1. monoclinic V₂Ba₂O₇ (P2₁/c), Ba-on-vanadium antisite: ML-r2SCAN with HSE06 band edges (remark: further charges may be stable) transition level above valence band (+1/0) 2.1 eV
2. Im-3m Nb(110) on Pnma CaTiO3(010): ML-r2SCAN+rVV10 (remark: this method failed a lab check) work of separation 2.4 J/m²
3. bilayer As₂S₃ (space group 2): ML-r2SCAN+rVV10 (remark: this method failed a lab check) work of separation 0.26 J/m²
4. orthorhombic CrPaC₂ (Pnma), (101) facet: ML-DFT (r2SCAN) work function 2.7 eV
5. amorphous Al56B26Na15Ti3 oxide: ML-r2SCAN with HSE06's shift (remark: a learned potential made the glass; this method failed a lab check) predicted Tauc gap 4.7 eV
6. AgFrTcF6 (P-31c): ML-DFT (r2SCAN) formation energy -2.4 eV/atom
7. orthorhombic LiCl·H₂O (Cmcm): ML-r2SCAN+rVV10 predicted band gap 6.1 eV
8. Fm-3m Co2MnGa(100) on P4/nmm SrHBr(001): ML-r2SCAN+rVV10 (remark: this method failed a lab check) work of separation 0.5 J/m²
9. tetragonal Ga₃V₅ (I4/mcm), vanadium vacancy migration, path: the easiest: ML-r2SCAN on a learned potential's paths migration barrier 0.9 eV
10. Zn3ZrO5 (P63/mmc): ML-hybrid DFT (HSE06) predicted band gap 3.1 eV
11. Ca8Al8V8Si3O38 (Pnnm): ML-r2SCAN+U predicted band gap 1.3 eV
12. AlP/Ga₀.₅₆₂₅Al₀.₄₃₇₅As on a (110) Ge substrate: ML-HSE06 + spin-orbit coupling (remark: this method failed a lab check) electron barrier from the first layer into the second 0.6 eV
13. monoclinic RuRhS₄ (P2₁/c): ML-DFT-PBEsol resistivity at 300 K 92 μΩ cm
14. IrSn₂/In₂AsP (110) contact: ML-DFT (r2SCAN) interface energy 0.8 J/m²
15. monoclinic Ti₂MgF₁₀ (C2/m), (100) facet: ML-DFT (r2SCAN) ionization potential 10.3 eV
16. Si–La–Y–O–N glass (21.1 at.% Si, 11.9 at.% La, 5.4 at.% Y, 48.7 at.% O and 12.9 at.% N): an ML model of a learned potential density 4.4 g/cm³
17. Hf–Si–Ca–O glass (14.9 at.% Hf, 14.2 at.% Si, 6.4 at.% Ca and 64.5 at.% O): ML-DFT (r2SCAN) (remark: a learned potential made the glass) static dielectric constant 11
18. crystalline WPt electrode on SiO₂: ML-DFT (r2SCAN) (remark: a learned potential made the glass) unrelaxed work of separation 1.3 J/m²
19. triclinic In₈Zn₄Mg₂PbS₂₀ (P1): ML-hybrid DFT (HSE06) predicted band gap 1.7 eV
20. rhombohedral AlCsS₂ (R-3m): ML-hybrid DFT (HSE06) electronic permittivity 4.3
21. Al₀.₆₈₇₅Ga₀.₃₁₂₅As₀.₇₅Sb₀.₂₅/In₀.₅₆₂₅Al₀.₁₈₇₅Ga₀.₂₅P on a (110) Ge substrate: ML-HSE06 + spin-orbit coupling (remark: this method failed a lab check) electron barrier from the first layer into the second 0.1 eV
22. Zr₀.₅Y₀.₅O₁.₅N₀.₁₇/Si₃Ge insulator-semiconductor interface: ML-r2SCAN with hybrid band edges (remark: a learned potential made the glass; this method failed a lab check) electron barrier 1.6 eV
23. monoclinic CoZn₃I₄Br₄ (C2/m): ML-r2SCAN+U+rVV10 shear modulus 8 GPa
24. In₀.₁₈₇₅Al₀.₁₂₅Ga₀.₆₈₇₅As/GaSb₀.₂₅P₀.₇₅ on a (001) GaAs substrate: ML-HSE06 + spin-orbit coupling (remark: this method failed a lab check) hole barrier from the first layer into the second -0.1 eV